Crystal	Symmetry	Functional	Shear modulus [GPa]
Ag₂BeGeTe₄	I4̄, tetragonal	ML-r²SCAN	18.9